ML estimates for real and hypothetical materials (not simulated directly):

When hexagonal Pd2Ga (space group P6222) is calculated with ML-PBEsol, the modulus of rigidity is 52 GPa. We ran ML-r²SCAN+rVV10 on TaNb2Bi (space group P4/nmm) and found that its modulus of rigidity is 27.3 GPa. When orthorhombic FeGaInZr8 (space group Imm2) is calculated with ML-r2SCAN, the modulus of rigidity is 43.7 GPa. When orthorhombic W3TeS5 (space group Cmc21) is calculated with ML-r²SCAN+rVV10, the modulus of rigidity is 36.2 GPa.